Surrogate-model predictions for materials that may not exist (not simulated directly):

compound & symmetry & case & theory & remark & result \\
\hline
monoclinic SrCa$_{4}$O$_{5}$ & C2/m & Mn at the Ca position & ML-r2SCAN with HSE06 band edges & further charges may be stable & (0/1+) donor level above the valence band 2.27 eV \\
tetragonal CaCrRhP$_{2}$ & I$\bar{4}$m2 & - & ML-DFT (r2SCAN) & - & free-carrier plasma frequency 2.63 eV \\